Li<sub>6</sub>CaTe<sub>4</sub> (space group P42<sub>1</sub>2), temperature: 300 K / ML-r2SCAN / isotope-pure lattice thermal conductivity (LTC): 1.7 W/m-K
ordered AuSb<sub>0.5</sub>As<sub>0.5</sub>Zr (space group Cc), temperature: 300 / ML-r2SCAN+rVV10 / isotopically pure average lattice thermal conductivity at 300 K (r2SCAN, BTE): 3 W/m-K
MgSe (space group F-43m), temperature: 300 K / ML-r2SCAN / isotope-pure lattice thermal conductivity (LTC): 30 W/m-K
Si<sub>2</sub>Sn<sub>10</sub>O<sub>21</sub> (space group R3c) / ML-r2SCAN / isotopically pure average lattice thermal conductivity at 300 K (r2SCAN, BTE): 2.4 W/m-K
HfF<sub>4</sub> (space group P2<sub>1</sub>/c), temperature: 300 K / ML-r2SCAN / isotope-pure lattice thermal conductivity (LTC): 4 W/m-K
Ca<sub>2</sub>TiO<sub>4</sub> (space group P2<sub>1</sub>/c) / ML-r2SCAN / isotopically pure average lattice thermal conductivity at 300 K (r2SCAN, BTE): 3.0 W/m-K
Sr<sub>2</sub>BiGaS<sub>5</sub> (space group Cmc2<sub>1</sub>) / ML-r2SCAN / isotopically pure average lattice thermal conductivity at 300 K (r2SCAN, BTE): 1.6 W/m-K
K<sub>2</sub>Po(OH)<sub>6</sub> (space group R-3), temperature: 300 K / ML-r2SCAN / isotope-pure lattice thermal conductivity (LTC): 1.2 W/m-K
ZnVO<sub>3</sub> (space group Cc), temperature: 300 K / ML-r2SCAN / isotope-pure lattice thermal conductivity (LTC): 4 W/m-K
MgIn<sub>6</sub>WO<sub>12</sub> (space group P-1), temperature: 300 K / ML-r2SCAN+U / isotope-pure lattice thermal conductivity (LTC): 8 W/m-K
LaTl<sub>2</sub>Hg<sub>2</sub>GeSe<sub>5</sub> (space group P2<sub>1</sub>), temperature: 300 / ML-r2SCAN+D4 / isotopically pure average lattice thermal conductivity at 300 K (r2SCAN, BTE): 0.28 W/m-K
EuMg<sub>2</sub>Sb<sub>2</sub> (space group P-3m1), temperature: 300 K / ML-r2SCAN+rVV10 / isotope-pure lattice thermal conductivity (LTC): 7 W/m-K